Cu2IrIn in P4/mmm by ML-r²SCAN => plasma frequency 5.36 eV
TaAu3Ga2 in P-3m1 by ML-r²SCAN => plasma frequency 4.61 eV